Estimated by a model fitted to DFT

surrogate r2SCAN+rVV10 predicts that Fm-3m Rh(110) on P4/nmm ZrSiS(001) has an ideal work of separation of 2.19 J/m^2.